Surrogate-model predictions

ML-HSE gives a C_i-F_O pair in cubic yttrium sesquioxide [#206] (remark: shallow levels aren't counted) a charge-state transition level (2+/+) referenced to the VBM of 2.45 eV.
estimated HSE gives a Ni_i-Cr_i pair in elemental silicon a pairing energy for Cr_i^{0} + Ni_i^{0} ⇌ (Cr_i–Ni_i)^{0} (> 0 is attractive) of 0.3 eV.
surrogate HSE predicts that a Cu_i-Ta_In pair in c-diindium trioxide (remark: shallow levels aren't counted) has a charge-state transition level (2+/+) under the CBM of 0.15 eV.
surrogate HSE gives migration of the Sr_Sc–Va_Sc pair in bixbyite scandium sesquioxide (charge state -4) a migration barrier of 2.62 eV.